ML estimates

When orthorhombic Ag2SO4 (001) on top of hexagonal MoTe2 (0001) is calculated with ML-r2SCAN+rVV10, the interface dipole is 0.74 eV.
When NpHfC2 [R-3m] is calculated with ML-DFT (r2SCAN), the magnetisation is 0.000 T.
We ran ML-DFT (r2SCAN) on Pb4NiAg3 [P4/mmm] and found that its least unscreened plasma energy over polarisations is 5.42 eV.
When ScMoO2 [P2/c] is calculated with ML-DFT (r2SCAN), the resistivity times mean free path is 35.4 ×10⁻¹⁶ Ω m².
When Li3Sr2NpO6 [P-1] is calculated with ML-DFT (r2SCAN), the hole density of states mass is 12.1 m_e.
We ran ML-DFT (r2SCAN) on CoGe7Mo6W3 [Pmmm] and found that its interband ε2 (3 eV) is 18.9.
We ran ML-hybrid DFT (HSE06) on Na2Zr3P6O22 [P-3] and found that its estimated band gap with spin-orbit coupling is 6.23 eV.
When ScNiAuGa [F-43m] is calculated with ML-DFT (r2SCAN), the Young's modulus is 59 GPa.